Surrogate-model predictions

Fm-3m ThN(111) on P21212 Pd7Se4(110) by estimated r2SCAN+rVV10 -> work of interfacial separation 3.6 J/m2
palladium(100)/Pd3Sn(111) interface by estimated r2SCAN+rVV10 -> work of interfacial separation 3.2 J/m2
tin(101)/potassium hexachloroplatinate (111) interface by estimated r2SCAN+rVV10 (remark: this method failed a lab check: work of separation) -> work of interfacial separation 0.4 J/m2
I4/mcm TiSb2(101) on Fm-3m CdF2(111) by estimated r2SCAN+rVV10 (remark: this method failed a lab check: work of separation) -> work of interfacial separation 1.1 J/m2